Estimated by a model fitted to DFT

We ran ML-estimated r2SCAN+rVV10 on P63mc MoN(11-20) on P6/mmm BaAg5(11-21) and found that its separation work is 2.15 J/m^2.
We ran ML-estimated r2SCAN+rVV10 on V2B3(010) on a cadmium telluride (100) substrate (remark: this method failed a lab check: work of separation) and found that its separation work is 1.97 J/m^2.
When Sr2Nb5O9(001) on a magnesium oxide (100) substrate is calculated with ML-estimated r2SCAN+rVV10 (remark: this method failed a lab check: work of separation), the separation work is 1.86 J/m^2.
We ran ML-estimated r2SCAN+rVV10 on C2/m CuAl(001) on Ima2 Sr2In2O5(100) (remark: this method failed a lab check: work of separation) and found that its separation work is 2.87 J/m^2.